Estimated by a model fitted to DFT

Task: estimate the ML-predicted r2SCAN+rVV10 result for a film of HfC (100) [Fm-3m] on LiAlGe (110) [F-43m] (remark: this method failed a lab check: work of separation).
Answer: ideal work of separation (W_sep) 1.4 J/m^2

Task: estimate the ML-predicted r2SCAN+rVV10 result for a film of ZrPtGe (001) [Pnma] on BiOBr (001) [P4/nmm] (remark: this method failed a lab check: work of separation).
Answer: ideal work of separation (W_sep) 0.56 J/m^2

Q: What does ML-predicted r2SCAN+rVV10 give for I-4 Zr3Te(100) on Fm-3m CdF2(110) (remark: this method failed a lab check: work of separation)?
A: The ideal work of separation (W_sep) is 2.48 J/m^2.

Q: What does ML-predicted r2SCAN+rVV10 give for a film of Hf3AlN (010) [Cmcm] on W (100) [Im-3m]?
A: The ideal work of separation (W_sep) is 5.12 J/m^2.

Q: What does ML-predicted r2SCAN+rVV10 give for a film of Ni (111) [Fm-3m] on RbNdSe2 (10-11) [R-3m] (remark: this method failed a lab check: work of separation)?
A: The ideal work of separation (W_sep) is 1.02 J/m^2.

Task: estimate the ML-predicted r2SCAN+rVV10 result for a film of Al (100) [Fm-3m] on Si3Ge (110) [P-4m2] [diamond structure (100)] (remark: this method failed a lab check: work of separation).
Answer: ideal work of separation (W_sep) 1.91 J/m^2

Task: estimate the ML-predicted r2SCAN+rVV10 result for a film of ZrTe2 (0001) [P-3m1] on Na (110) [Im-3m].
Answer: ideal work of separation (W_sep) 1 J/m^2

Task: estimate the ML-predicted r2SCAN+rVV10 result for a film of V (100) [Im-3m] on CaHBr (001) [P4/nmm] (remark: this method failed a lab check: work of separation).
Answer: ideal work of separation (W_sep) 0.38 J/m^2